Estimates, from a fitted model

Columns: ML-estimated Debye temperature [K]; ML-estimated highest phonon frequency [meV]
Yb₂Rh (I4/mcm), 153, 20.5
Rh₁₅Co₂S₁₅, 363, 50.7
Si0.68Cd0.32Te, 180, 54.7
ErB4Pd4, 341, 96.0
Nb₁.₁Co₁.₉, 429, 42.1
DyPd₃Se₄, 213, 28.5
NbSe₁.₆₄S₀.₃₆, 226, 44.2
YCu₆Sn₆, 283, 29.4
Kr₀.₉₈Nd₀.₀₂, 73.6, 17.1
In₂Ni₃Ge, 314, 32.8
Nb₃C₇, 796, 123
ErTi6Si6, 591, 57.4
CaFe₄O₁₂, 443, 104
Ca₈Zn₁₉.₃Si₂₆.₇ (Pm3̄n), 415, 48.9
ZrFe6B6, 685, 91.4
RbRuO₃, 266, 86.9